In place of calculations or measurements, all entries below give a machine-learned model's estimate of what the named method would yield. Some random noise has been added.

Note on an interface between BaSi (relaxed from COD 2311051) and Ge(111) containing Ta at an interstitial site (remark: an idealized interface): interfacial segregation energy (energy at the preferred interface site, taking the semiconductor interior as zero) with ML-estimated r2SCAN is -3.2 eV.
With ML-estimated r2SCAN, the interfacial segregation energy (energy at the preferred interface site, taking the semiconductor interior as zero) for Mo at an interstitial site sitting between the Er2Pt film and the Si(001) surface (remark: an idealized interface) is -2.35 eV.
For the Cl_i defect sitting between the HfMo2 film and the Si(110) surface (remark: an idealized interface), the interfacial segregation energy at the ML-estimated r2SCAN level of theory is -4.8 eV.
Next is the Au interstitial at the interface between CuTe and Si(001) (remark: an idealized interface), where ML-estimated r2SCAN puts the bulk-to-interface transfer energy (dopant energy at the best interface site minus that in the semiconductor) at -2.0 eV.
